These calculated values have been blurred a little, so none is exact

## bulk 2H-WS2, +2 state of Ge_int
approximate r2SCAN results
remark: r2SCAN's barrier changed by -0.18 eV from the smaller supercell to the larger, so it may not be converged in the cell's size
long-range migration barrier (within the (0 0 1) plane): 1.13 eV